# Estimates from a network trained on simulations for real and hypothetical materials

Q: What does ML-r2SCAN with hybrid band edges give for the interface between a-GaNO₄ and 4H-SiC (remark: a learned potential made the glass; this method failed a lab check)?
A: The electron barrier is 1.1 eV.

Task: estimate the ML-HSE06 + SOC result for In0.4375Ga0.5625As0.6875P0.3125/In0.375Ga0.625As on AlAs0.875Sb0.125(001) (remark: this method failed a lab check).
Answer: hole barrier from the first layer into the second -0.2 eV

Q: What does ML-r²SCAN give for amorphous Si61S39 (remark: a learned potential made the glass)?
A: The static dielectric constant is 8.

Q: What does ML-r²SCAN give for TaPtO (space group I4mm)?
A: The plasma frequency is 5.1 eV.

Task: estimate the ML-r²SCAN result for Ba₃GdRu₂O₉ (space group P6₃/mmc).
Answer: shear modulus 51 GPa

Task: estimate the ML-RPBE result for the (010) surface of Al2Te2S (space group Pmmn).
Answer: adsorption energy of H by RPBE 1.0 eV

Q: What does ML-BEEF-vdW, on RPBE's structures give for a Pt₄Sn₃Ge(110) slab (space group Im3̄m)?
A: The adsorption energy of H by BEEF-vdW is -0.1 eV.

Task: estimate the ML-r2SCAN+rVV10 with HSE06 band edges result for a P4/nmm BiOCl(001)/P31c Ge₃N₄(101̄0) stack.
Answer: valence offset (film less substrate) -2.2 eV

Q: What does ML-G0W0 with spin-orbit coupling give for Mn₂HfCa₃I₁₄ (space group P1)?
A: The estimated band gap is 3.8 eV.

Task: estimate the ML-r²SCAN result for Mo₇₃Ti₄B₂₃ metallic glass (remark: a learned potential made the glass).
Answer: density 9.0 g/cm³

Q: What does an ML model of a dielectric-dependent hybrid + SOC give for the β-Al₀.₅In₀.₂₅Ga₁.₂₅O₃–β-Ga₀.₅Al₁.₅O₃ heterointerface on a (2̄01) β-AlGaO₃ substrate (remark: this method failed a lab check)?
A: The electron barrier from the first layer into the second is 1.0 eV.

Q: What does ML-r²SCAN give for a CdInAlSiAs₄(012) slab (space group P222)?
A: The surface energy is 0.7 J/m².

Q: What does ML-r2SCAN+rVV10 give for Ag₃InI₆ (space group C2)?
A: The hole mass is 1.1 m_e.

Task: estimate the ML model of the study of a defect (r2SCAN, against HSE06's band edges) result for a phosphorus-for-silicon substitution in silicon carbide (space group P6₃mc) (remark: further charges may be stable).
Answer: defect's formation energy in mid-gap, under the growth that favours it 0.1 eV

Q: What does ML-r²SCAN give for the ZrSi/Cd₂SeTe(110) contact?
A: The interface energy is 0.5 J/m².

Task: estimate the ML-r2SCAN+rVV10 result for Rb₂Hf₃Te₇ (space group P6₃/m).
Answer: shear modulus 13 GPa

Task: estimate the ML-r2SCAN+rVV10 with HSE06 band edges result for the WO₃(1̄01)–Au(111) interface.
Answer: electron barrier 0.1 eV

Task: estimate the ML-r2SCAN+rVV10 with HSE06 band edges result for the Re(0001)–1L h-BN interface (remark: this method failed a lab check).
Answer: electron barrier 2.2 eV

Q: What does ML-r2SCAN+rVV10 give for a Ca₂As₃(001) slab (space group P2/c)?
A: The surface energy is 0.7 J/m².

Task: estimate the ML-r2SCAN+rVV10 result for bilayer AuBr (remark: this method failed a lab check).
Answer: work of separation 0.25 J/m²

Task: estimate the ML-r²SCAN result for Bi6Si10O29 (space group P-1).
Answer: static dielectric constant 11

Task: estimate the ML-r²SCAN result for the IrSn₂/In₂AsP(001) contact.
Answer: interface energy 0.9 J/m²

Task: estimate the ML-GGA-PBEsol result for Li₃SnTe (space group P4/nmm).
Answer: shear modulus 18 GPa

Q: What does ML-r2SCAN+rVV10 with HSE06 band edges give for the corundum-structured Al₂O₃(0001)–TiN(001) interface?
A: The electron barrier is 3.7 eV.